Rough figures, taken from calculations and perturbed at random

According to approximate HSE06 hybrid DFT, an O–O defect pair (Oᵢ–Oᵢ) in β-N₄Si₃ (remark: O_i–O_i can rearrange into a lower defect) has a binding energy Eb (isolated defects minus complex) for (Oᵢ–Oᵢ)′ formed from Oᵢ′ + Oᵢ× of 1.74 eV.
At the approximate HSE06 hybrid DFT level, Cl on O's site next to Sn on Ga's site in beta-Ga2O3 in C2/m shows a binding energy Eb (isolated defects minus complex) for Fermi energy at the conduction band edge of -0.57 eV.